# Surrogate-model predictions for possibly hypothetical materials (not calculations)

crystal  space group  theory  shear modulus [GPa]
Sr3CaGe2O8  Imma  ML-r2SCAN+rVV10  58
Sc2Ga4O9  P-3c1  ML-r2SCAN+rVV10  91
GdTm2Zn10Cu2As2  R-3  ML-r2SCAN  45.6
TiAl2In2WO10  P-1  ML-r2SCAN+U  87
Mg5Ga2 (pentamagnesium digallide)  C2/c  ML-r2SCAN  22.5
ZrFeSn  P-62m  ML-r2SCAN  60
Sr7Ge2Te3  C2/m  ML-r2SCAN+rVV10  17.4
CaLa3Zn12Sn2Ir4  Pm  ML-PBEsol  33.9
TiFeCoSi  P4/mmm  ML-r2SCAN  130
Hf12Zr15Sc5InRh6  P21/m  ML-r2SCAN  48.0
KCaGd3Y2O5I6  C2/c  ML-r2SCAN  13.5
CuTaWO7  P21/c  ML-r2SCAN+rVV10  63
Al2Ga4Pd24S2O  P31m  ML-r2SCAN  43.9
Ho3Pt4  R-3  ML-r2SCAN  32.3
Cs4HfZnBi2S2  Pccm  ML-r2SCAN  6.6
Ra3Ca3Sc4N8  Pnma  ML-r2SCAN  38.3